# Output of a DFT surrogate for known or invented materials

1. Dy$_{2}$ZnGa$_{2}$O$_{7}$ (dysprosium zinc gallium oxide) (No. 58), (100) facet: ML-r²SCAN+rVV10 (remark: 4f levels left out) IP 6.18 eV
2. Cmcm Pd3Te2(010) on I-42d SiO2(101): ML-r²SCAN+rVV10 with HSE06 band edges (remark: this method failed a lab check) n-type barrier height 3.62 eV